Estimates, from a fitted model

For each compound: ML-estimated energy gap [electronvolts]; ML-estimated hardness [gigapascals]; ML-estimated atomic volume Ω [Å³]; ML-estimated formation enthalpy [eV/atom]; ML-estimated thermal expansion coefficient α [10⁻⁶/K]
PrPSe2, 1.25 2.78 24.7 -1.4 13.2
H₂C₅I₂ClO [P2₁/c, No. 14], 2.16 1.67 18.28 -0.02 28.6
Y0.98La0.02VO4 [I41/amd], 3.76 6.7 13.40 -3.2 4.8
RbCdC₃O₆, 4.09 2.76 13.15 -1.5 18.8
CoO₂(SN)₂ [C2/m, No. 12], 2.75 2.73 16.57 -0.35 17.8
BeGeLi2Te4, 1.21 2.35 27.0 -0.56 13.1
Al2Cu0.85Ag0.15S3.5, 3.04 3.89 19.29 -1.1 7.4
Li3SbB0.0566Bi0.0024O4.089, 4.54 3.80 9.48 -2.1 19.3
Rb₃In₀.₂₁Bi₁.₇₉Cl₉, 3.01 0.64 31.6 -1.6 33.1
ScIn₂S₄, 1.76 2.64 22.6 -1.2 11.3
Li0.9Ag0.1Cu3TiSe4, 1.81 2.97 20.8 -0.75 11.8
Er2HgS4 [Fd-3m], 1.88 2.53 24.3 -1.7 7.2
CoC₀.₂O₀.₈SeNI₀.₀₄, 1.86 3.16 18.08 -0.30 15.6
Zn0.21Hg0.79Se, 0.39 0.58 27.2 -0.33 4.7
Na2CuTa0.2Sb0.8S3, 1.91 1.48 22.2 -0.8 21.4
H₂PdS₂, 1.91 1.68 15.26 -0.23 17.1
KY₀.₉Eu₀.₁Se₂O₆, 3.35 2.94 16.53 -2.0 19.2
Ba₀.₈₂Sr₁.₁₈ZnWO₆, 3.59 8.2 12.90 -2.7 11.4
GdHgGeSe₄, 1.98 2.00 26.2 -1.0 12.5
CaCu0.9Ni0.1As2O7, 3.06 5.4 12.81 -1.8 8.3
Ba3In2Sb2Te3S6, 1.79 1.67 30.0 -1.2 13.7
K₃Sb₂Cl₂O₆F₇, 4.15 0.81 17.16 -1.6 37.4
Te₀.₅₃Se₀.₄₇, 0.94 0.92 29.6 -0.02 27.9
Hg₇.₄Zn₀.₁As₄S₆, 1.62 0.72 24.3 -0.15 22.1
Ag₂Cd(SnSe₃)₂, 1.15 1.46 25.9 -0.39 11.5
selenium hexafluoride, 6.77 0.95 14.77 -1.6 35.3
Mo₀.₉₄Nb₀.₀₆S₂, 1.82 5.6 17.68 -1.0 8.2
RbPrSe0.5S1.5, 3.25 1.90 30.2 -2.1 15.9
CsTaPtO₅, 2.37 7.2 15.83 -2.0 9.1
CdFe₂Ni₃Te₆O₁₉, 2.65 4.75 13.50 -1.3 11.2
Ga₃Te₃P, 1.19 3.60 27.4 -0.52 10.8
LaTi₂AsSe₄, 0.30 2.90 22.1 -1.5 15.2